Estimates, from a fitted model

Meanwhile, the ML-estimated thermal conductivity κ of Ge₀.₆Sn₀.₄ is 4.0 W/(m K).
Thanks — so BeK₃NaSb₂ has an ML-estimated thermal conductivity κ of 1.09 W/(m K), right?